Machine-learning estimates, not calculations

estimated r2SCAN+rVV10 gives the hexagonal CdS (10-10)/cubic AlAs (111)B interface a work of separation of 1.4 J/m².

estimated r2SCAN+rVV10 gives P-6m2 WN(0001) on P6/mmm YGa2(0001) a work of separation of 5.5 J/m².

estimated r2SCAN+rVV10 predicts that Pm-3m TiRu(110) on Fddd SrN6(001) (remark: this method failed a lab check: work of separation) has a work of separation of 1.9 J/m².

estimated r2SCAN+rVV10 predicts that the hexagonal PtSb (10-11)/γ-Ni (100) interface has a work of separation of 3.1 J/m².

estimated r2SCAN+rVV10 predicts that the hexagonal NiSb (10-11)/face-centered cubic Pd (100) interface has a work of separation of 3.5 J/m².

estimated r2SCAN+rVV10 predicts that the hexagonal Mg (10-10)/orthorhombic MgB7 (001) interface (remark: this method failed a lab check: work of separation) has a work of separation of 2.3 J/m².

estimated r2SCAN+rVV10 predicts that C2/m NbSb2(20-1) on I222 Ag2BaSnSe4(001) (remark: this method failed a lab check: work of separation) has a work of separation of 0.5 J/m².

estimated r2SCAN+rVV10 predicts that the LaGaO3 (120)–Al (001) interface (remark: this method failed a lab check: a work of adhesion's change between two substrates) has a work of separation of 1.3 J/m².

estimated r2SCAN+rVV10 gives the body-centered cubic W (110)/β-TeO3 (01-12) interface (remark: this method failed a lab check: work of separation) a work of separation of 6.7 J/m².

estimated r2SCAN+rVV10 gives the monoclinic Ni5Ge3 (110)/hexagonal Mg (10-11) interface a work of separation of 2.4 J/m².

estimated r2SCAN+rVV10 predicts that the trigonal HfTe2 (0001)/scheelite HfGeO4 (001) interface (remark: this method failed a lab check: work of separation) has a work of separation of 0.3 J/m².

estimated r2SCAN+rVV10 gives the cubic ZnTe (100)/P-AuBr (001) interface a work of separation of 0.3 J/m².

estimated r2SCAN+rVV10 predicts that the trigonal TiSe2 (0001)/cubic NiAl (110) interface has a work of separation of 0.8 J/m².

estimated r2SCAN+rVV10 gives the cubic GaAs (100)/cubic GaP (100) interface a work of separation of 2.6 J/m².

estimated r2SCAN+rVV10 gives the hexagonal perovskite Ba5Ta4O15 (0001)/NaCl-type TmN (100) interface a work of separation of 0.6 J/m².

estimated r2SCAN+rVV10 gives the trigonal Ta2C (0001)/orthorhombic Bi2TeO6 (010) interface (remark: this method failed a lab check: work of separation) a work of separation of 4.5 J/m².

estimated r2SCAN+rVV10 gives the cubic ZnSe (110)/defect chalcopyrite ZnAl2Te4 (100) interface a work of separation of 0.2 J/m².

estimated r2SCAN+rVV10 predicts that Im-3m W(111) on Fm-3m PaN(111) has a work of separation of 4.3 J/m².

estimated r2SCAN+rVV10 gives I-42m Cu2CdSnTe4(001) on Cmcm DyCl3(001) a work of separation of 0.1 J/m².

estimated r2SCAN+rVV10 gives the TiSi2 (001) (Fddd)/cubic TaIr3 (111) interface a work of separation of 5.1 J/m².

estimated r2SCAN+rVV10 predicts that the cubic Li2Te (110)/cubic SrO (100) interface has a work of separation of 0.5 J/m².

estimated r2SCAN+rVV10 predicts that the full-Heusler Co2MnGe (100)/C49 ZrSi2 (010) interface has a work of separation of 4.6 J/m².

estimated r2SCAN+rVV10 predicts that the orthorhombic Y3Ge4 (001)/orthorhombic SrSn (111) interface has a work of separation of 1.3 J/m².

estimated r2SCAN+rVV10 predicts that the V-terminated VB2 (0001)–Rh (001) interface (remark: this method has passed no lab check, and failed one on pairs that react) has a work of separation of 6.7 J/m².